Machine-learning estimates for materials that may not exist (not first-principles results).

* F-43m BN(100) on P4/nmm NdSF(001): ML-r2SCAN+rVV10 with HSE06 band edges (remark: 4f levels left out) valence band offset Ev(BN) − Ev(NdSF) 0.4 eV
* ZnP2(001) (P43212) on InP(111)A (F-43m), lattice match 3: ML-r2SCAN+rVV10 with HSE06 band edges valence band offset Ev(ZnP2) − Ev(InP) -0.3 eV
* Sr2TiO4(001) (I4/mmm) on YF3(010) (Pnma): ML-r2SCAN+rVV10 with HSE06 band edges valence band offset Ev(Sr2TiO4) − Ev(YF3) 4.6 eV
* La2Si2O7(011) (P21/c) on ZnS(110) (F-43m): ML-r2SCAN+rVV10 with HSE06 band edges valence band offset Ev(La2Si2O7) − Ev(ZnS) -1.3 eV
* Pnma MoO3(100) on Pnma GdScO3(100): ML-r2SCAN+rVV10 with HSE06 band edges (remark: 4f levels left out) valence band offset Ev(MoO3) − Ev(GdScO3) -1.8 eV
* MgO(100) (Fm-3m) on Ba2TiO4(001) (P21/c), lattice match 2: ML-r2SCAN+rVV10 with HSE06 band edges valence band offset Ev(MgO) − Ev(Ba2TiO4) 0.0 eV
* La2Zr2O7(110) (Fd-3m) on BaMg2P2(10-11) (P-3m1): ML-r2SCAN+rVV10 with HSE06 band edges valence band offset Ev(La2Zr2O7) − Ev(BaMg2P2) -3.1 eV
* CuGaTe2(110) (I-42d) on HgCdTe2(001) (P-4m2) [zincblende (100)]: ML-r2SCAN+rVV10 with HSE06 band edges valence band offset Ev(CuGaTe2) − Ev(HgCdTe2) 0.2 eV
* 6H SiC(0001)B on P4/nmm CaHCl(001): ML-r2SCAN+rVV10 with HSE06 band edges valence band offset Ev(SiC) − Ev(CaHCl) 1.8 eV
* BN(0001) (P63/mmc) on Si2N2O(110) (Cmc21): ML-r2SCAN+rVV10 with HSE06 band edges valence band offset Ev(BN) − Ev(Si2N2O) 0.5 eV
* I-42d ZnSiAs2(100) on P21 Te2O5(001): ML-r2SCAN+rVV10 with HSE06 band edges valence band offset Ev(ZnSiAs2) − Ev(Te2O5) 2.5 eV
* Fd-3m ZnGa2O4(110) on I-42d CuGaS2(103), fit 2: ML-r2SCAN+rVV10 with HSE06 band edges valence band offset Ev(ZnGa2O4) − Ev(CuGaS2) -2.6 eV
* AsS2(100) (P21) on CaSe(100) (Fm-3m): ML-r2SCAN+rVV10 with HSE06 band edges valence band offset Ev(AsS2) − Ev(CaSe) -0.6 eV
* Pm-3m KMgF3(100) on P63/mmc Al5C3N(0001): ML-r2SCAN+rVV10 with HSE06 band edges valence band offset Ev(KMgF3) − Ev(Al5C3N) -5.5 eV
* CaO(100) (Fm-3m) on SrP(10-10) (P-62m): ML-r2SCAN+rVV10 with HSE06 band edges valence band offset Ev(CaO) − Ev(SrP) -3.0 eV
* R-3m Sr2NBr(0001) on I41/a TaO2(101): ML-r2SCAN+rVV10 with HSE06 band edges valence band offset Ev(Sr2NBr) − Ev(TaO2) -1.0 eV
* IrP3(110) (Im-3) on GaSb(110) (F-43m): ML-r2SCAN+rVV10 with HSE06 band edges valence band offset Ev(IrP3) − Ev(GaSb) 0.6 eV
* AlF3(01-12) (R-3c) on Na2O(110) (Fm-3m): ML-r2SCAN+rVV10 with HSE06 band edges valence band offset Ev(AlF3) − Ev(Na2O) -5.7 eV
* AgLaOS(001) (P4/nmm) on Rb2PtS2(001) (Immm), lattice match 2: ML-r2SCAN+rVV10 with HSE06 band edges valence band offset Ev(AgLaOS) − Ev(Rb2PtS2) 0.0 eV
* MgBe2N2(0001) (P-3m1) on MgPSe3(0001) (R-3): ML-r2SCAN+rVV10 with HSE06 band edges valence band offset Ev(MgBe2N2) − Ev(MgPSe3) 1.5 eV
* NaBr(100) (Fm-3m) on MgS(100) (Fm-3m): ML-r2SCAN+rVV10 with HSE06 band edges valence band offset Ev(NaBr) − Ev(MgS) -1.3 eV
* CsPbBr3(010) (Pnma) on Bi2SiO5(100) (Cmc21): ML-r2SCAN+rVV10 with HSE06 band edges valence band offset Ev(CsPbBr3) − Ev(Bi2SiO5) 2.3 eV
* I-42m Cu2HgSiTe4(103) on Fm-3m Rb2O(110), fit 2: ML-r2SCAN+rVV10 with HSE06 band edges valence band offset Ev(Cu2HgSiTe4) − Ev(Rb2O) 0.5 eV
* R-3 CaMgC2O6(10-11) on I4/mcm Ba3SiO5(001): ML-r2SCAN+rVV10 with HSE06 band edges valence band offset Ev(CaMgC2O6) − Ev(Ba3SiO5) -3.1 eV